Machine-learning estimates, not calculations

Compound & Space group & Case & Functional & Result \\
\hline
alpha-Al2O3 & - & single Be atom replacing Al adjacent to a single Cr interstitial & surrogate HSE06 & binding energy (positive if they attract) (Be_Al(-1) + Cr_i(+1) → Be_Al–Cr_i(0)) 1.09 eV \\
alpha-GaN & - & nearest-neighbor pair of a missing N atom and a Te_N substitution & estimated HSE06 & binding energy (positive if they attract) (between neutral defects) 1.76 eV \\
4H-SiC & - & nearest-neighbour pair of a single Al atom replacing Si and substitutional Sb on the C site & estimated HSE06 & Fermi-level-dependent binding energy at the valence band's top 1.28 eV \\
HfZrO4 & Pc & nearest-neighbor pair of Se in place of one O atom and Ga in place of one Hf atom, an ordered alloy & estimated HSE06 & binding energy in the neutral charge state 1.97 eV \\